Values estimated by a neural network for possibly hypothetical materials

When CsFe3(SO3)2F6 [P-3m1] is calculated with ML-HSE06 hybrid DFT, the electronic permittivity is 2.7. When a-Co33Hf11Ge14Se42 is calculated with ML-r2SCAN+rVV10 (remark: a learned potential made the glass), the formation energy is -0.4 eV/atom.